Output of a DFT surrogate for real and hypothetical materials:

With ML-r2SCAN meta-GGA, we obtain for K1 Rb1 Se3 Ti1 in C2/m, No. 12 a r2SCAN E_g w/o SOC of 1.56 eV.
With ML-r2SCAN meta-GGA, we obtain for Al1 Ba2 Si3 Zn4 in P4mm, No. 99 a second-order elastic constant C44 of 49.9 GPa.
Calculations on In3 Ni2 Pt1 Y3 in P-62m, No. 189 with ML-r2SCAN meta-GGA yield a spin polarization P at the Fermi energy of -6 %.
Calculations on Mg4In11Ga3Ag3W3 in F-43m with ML-r2SCAN meta-GGA yield a mean sound velocity v_m of 2.33 km s⁻¹.